Rb₃Pb₂PaS₆ [C2/m, no. 12], neutral vacant S site (Va_S), S-rich limit
functional: ML-r2SCAN+rVV10
ΔEf: 3.54 eV

FePd₆Sn (114) surface [P4/mmm, no. 123]
functional: ML-DFT-r2SCAN
surface formation energy: 1.46 J/m2

BaTiO3 [P4mm], interstitial Ba, in the growth that favours it most
functional: ML-r2SCAN with HSE06 band edges
remark: further charges may be stable
midgap formation energy: 6.68 eV

K₂Mg₇Zn₅Co₂AgSn₃ [Cm, no. 8]
functional: ML-DFT-r2SCAN
modulus of elasticity in shear: 20.3 GPa

Y₈GeTe₄S₃ [R3̄m, no. 166]
functional: ML-r2SCAN+rVV10
enthalpy of formation: -1.83 eV/atom

Y₂O₃ [P4̄2₁c, no. 114], Va_Y migration, ion charge: 3, path: the easiest
functional: ML-r2SCAN on a learned potential's paths
Em: 2.12 eV

Al0.625Ga0.375Sb/CdSe0.6875Te0.3125 on In0.375Al0.625As(001)
functional: ML-HSE06 + SOC
remark: this method failed a lab check
valence-band edge of the first layer above that of the second layer: 0.96 eV

In5Te2As4P3S6O [Pmm2]
functional: ML-DFT-r2SCAN
remark: without LO-TO splitting
highest-frequency Γ mode without LO–TO splitting: 663 cm^-1

C₄H₈CdO₆ [P2₁/c, no. 14]
functional: ML-DFT-HSE06
estimated energy gap: 6.37 eV

RhPd₂Pt₅ [Fmmm, no. 69]
functional: ML-DFT-r2SCAN
plasma frequency: 6.23 eV

B2 TiRe(110)/Ag₂Te(110) [Pn3̄m]
functional: ML-r2SCAN+rVV10 with HSE06 band edges
remark: this method failed a lab check
electron barrier height: 0.15 eV

SrSn₂O₅ [Cmcm, no. 63]
functional: ML-DFT-HSE06
estimated energy gap: 3.17 eV

HgZnSe2 [Pmn21]
functional: ML-r2SCAN+rVV10
K0: 60 GPa

a-Al₀.₉Sr₀.₁O₀.₆₈N₀.₅₁
functional: ML-r2SCAN+rVV10
remark: a learned potential made the glass
dens.: 3.27 g/cm³

Gd₂ZnO₅ [C2/c, no. 15], Va_Gd migration, ion charge: 3, path: the easiest
functional: ML-r2SCAN+U on a learned potential's paths
Em: 2.26 eV

AlNbO₄ [I4₁md, no. 109], 300 K
functional: ML-DFT-r2SCAN
isotopically pure lattice thermal conductivity: 6.4 W/(m·K)

BaCuGe₂ [Cmcm, no. 63]
functional: ML-DFT-r2SCAN
estimated energy gap: 0.00 eV

amorphous Al67Y19Si14 oxide
functional: ML-DFT-HSE06
remark: a learned potential made the glass
estimated band gap (tail states included): 5.40 eV

TiSn₃O₈ [Immm, no. 71], N dopant on an O site (N_O)
functional: ML-r2SCAN with HSE06 band edges
remark: further charges may be stable
acceptor level (−1/0) above Ev: 2.10 eV

cubic CrN(100) covered by cubic Ir(110)
functional: ML-r2SCAN+rVV10
remark: this method failed a lab check
work of separation (WoS): 3.25 J/m2

Sc₂ZnO₄ (112̄0) surface [R3̄c, no. 167]
functional: ML-DFT-r2SCAN
surface formation energy: 1.27 J/m2

Zn2Fe3O8 [P-1]
functional: ML-r2SCAN+U
CBM effective mass: 2.62 mₑ

a-H₃₈Mo₂₄N₂₂Al₁₆ (2.820 g/cc)
functional: ML-DFT-r2SCAN
remark: a learned potential made the glass
εs: 12.8

IrSi on top of Al₂O₃, interfacial oxygen 4.5 nm⁻²
functional: ML-DFT-r2SCAN
remark: a learned potential made the glass; this method failed a lab check
effective work function of the metal on the dielectric: 4.92 eV

hexagonal MoN(101̄0)/cubic NaCl(100), lattice match 2
functional: ML-r2SCAN+rVV10 with HSE06 band edges
remark: this method failed a lab check
electron barrier height: 2.17 eV

Si₀.₇Ge₀.₃O₂/Ge gate stack
functional: ML-r2SCAN with hybrid band edges, after melting in r2SCAN
remark: this method failed a lab check
electron tunneling barrier: 3.33 eV

In₀.₁₈₇₅Ga₀.₈₁₂₅As₀.₃₇₅Sb₀.₆₂₅/In₀.₆₈₇₅Al₀.₃₁₂₅As₀.₁₈₇₅P₀.₈₁₂₅, pseudomorphic on GaSb(001)
functional: ML-HSE06 + SOC
remark: this method failed a lab check
valence-band edge of the first layer above that of the second layer: 0.68 eV

Nb₂SiO₇ [P2, no. 3], one silicon and one niobium atom with their lattice sites swapped, charge: 0
functional: ML-DFT-r2SCAN
antisite pair formation energy (nearby sites): 1.79 eV

defect chalcopyrite ZnAl₂Te₄, Li dopant on a Zn site (Li_Zn), optimal growth conditions for forming the defect
functional: ML-r2SCAN+rVV10 with HSE06 band edges
remark: further charges may be stable
midgap formation energy: -0.08 eV

BaSrCa₂F₈ (111) surface [I4/mmm, no. 139]
functional: ML-DFT-r2SCAN
IP: 7.93 eV

RuAl(110)/HfSiO₄(101) (zircon type) interface
functional: ML-r2SCAN+rVV10 with HSE06 band edges
electron barrier height: 3.52 eV

ML BiOCl supported on Cr(110)
functional: ML-r2SCAN+rVV10 with HSE06 band edges
remark: this method failed a lab check
electron barrier height: -0.29 eV